cubic CaMg4Si2B2 [Fm-3m], (110) face / ML-RPBE / ΔE_O (RPBE) -1.9 eV
Sr2PdO3(001)/sodium bromide (100) junction, fit 2 / ML-r²SCAN+rVV10 with HSE06 band edges / valence band discontinuity ΔEv (positive if higher in Sr2PdO3) 1.9 eV